Pnnm OsP2(101) on P42/nmc ZrO2(100), fit 2 was studied in ML-r²SCAN+rVV10 with HSE06 band edges, where its band offset VBM(OsP2) − VBM(ZrO2) equals 3.38 eV. Within ML-r²SCAN+rVV10 with HSE06 band edges, Fm-3m SrF2(110) on Pm-3m BaZrO3(110), fit 2 is found to have a band offset VBM(SrF2) − VBM(BaZrO3) of -3.30 eV. P-3m1 Pr2O3(0001)/R-3 CaSnF6(11-20) was studied in ML-r²SCAN+rVV10 with HSE06 band edges (remark: 4f levels left out), where its band offset VBM(Pr2O3) − VBM(CaSnF6) equals 4.39 eV. P-3m1 MgI2(0001)/I-42d CuBS2(101) was studied in ML-r²SCAN+rVV10 with HSE06 band edges, where its band offset VBM(MgI2) − VBM(CuBS2) equals -1.75 eV.